Estimated by a model fitted to DFT

With estimated r2SCAN+rVV10, we obtain for CdSb-type ZnAs(010) with an AlB2-type YSi2(10-11) overlayer (remark: this method failed a lab check: work of separation) a work of separation of 1.1 J m-2.
With estimated r2SCAN+rVV10, we obtain for cubic LaMg(100) with a hexagonal MoC(10-10) overlayer a work of separation of 4.1 J m-2.